Surrogate-model predictions

At the ML-predicted HSE06 level, a complex of a selenium substitutional on oxygen and interstitial fluorine in bixbyite In2O3 (space group Ia-3, #206) shows a complex binding energy for (Se_O-F_i)^5+ formed from Se_O^4+ + F_i^+ (positive = bound) of 2.09 eV.
At the ML-predicted HSE06 level, a complex of a selenium substitutional on oxygen and interstitial nitrogen in baddeleyite-type HfO2 shows a complex binding energy for neutral defects (positive = bound) of 0.36 eV.